# Properties predicted by machine learning for materials that may not exist (not first-principles results)

1. Ti2S3 (P-31c): ML-DFT-r2SCAN (remark: without LO-TO splitting) highest optical phonon frequency at Γ 385 1/cm
2. tetragonal CuSnAs₂ (I-42d, #122): ML-DFT-r2SCAN shear modulus of elasticity 15.1 GPa
3. orthorhombic CsCu₃Hg₂O₅ (Pmna, #53), (010) facet, from the bulk band edges: ML-DFT-HSE06 ionization energy 4.47 eV
4. AlₓGa₁₋ₓN (x = 0.4375)/In₀.₁₂₅Al₀.₁₂₅Ga₀.₇₅N heterojunction, strained to Al₀.₆₈₇₅Ga₀.₃₁₂₅N (10−10): ML-HSE06 with spin–orbit coupling (remark: this method failed a lab check) barrier height for electrons going from Al₀.₄₃₇₅Ga₀.₅₆₂₅N to In₀.₁₂₅Al₀.₁₂₅Ga₀.₇₅N -0.71 eV
5. La2YbInBr3 (P4/mmm): ML-r²SCAN+rVV10 bulk modulus K 36.8 GPa
6. tetragonal Cs₄Al₃Ti₄BO₁₆ (I-42m, #121): ML-DFT-r2SCAN bulk modulus K 70 GPa
7. Rb2Bi2(SO3)3F2 (Cm), F on O's site: ML-r²SCAN with HSE06 band edges (remark: further charges may be stable) (0/-) CTL above the VBM 2.71 eV
8. ZnCu amorphous alloy (atomic ratio Zn:Cu = 66:34): ML-DFT-r2SCAN (remark: a learned potential made the glass) formation energy per atom 0.02 eV/atom
9. cubic AsP₃Pt₆O₁₈ (I-43m, #217): ML-DFT-r2SCAN electronic part of the relative permittivity at the r²SCAN level 5.60
10. tetragonal XeIF₇(001)/rhombohedral Al₂O₃(11-23) heterointerface: ML-r²SCAN+rVV10 with HSE06 band edges barrier height for holes going from XeIF₇ to Al₂O₃ -2.46 eV
11. monoclinic Zr₅N₆ (C2/m, #12), vacancy-mediated N self-diffusion, path: the easiest: ML-r²SCAN on a learned potential's paths diffusion barrier 2.85 eV
12. Li3SrCuN2 (I41md): ML-DFT-r2SCAN estimated E_gap 0.68 eV
13. monoclinic KSrAgGeS₄ (C2, #5): ML-DFT-HSE06 estimated E_gap 2.34 eV
14. rhombohedral Ti₃Cr₂MoC₆ (R-3m, #166): ML-DFT-r2SCAN shear modulus of elasticity 193 GPa
15. cubic ScCo₃C (Pm-3m, #221), (110) facet: ML-DFT-r2SCAN electron work function 4.10 eV
16. tetragonal MgSb₂O₆(100)/tetragonal BaHfN₂(001) heterointerface: ML-r²SCAN+rVV10 with HSE06 band edges barrier height for holes going from MgSb₂O₆ to BaHfN₂ -3.04 eV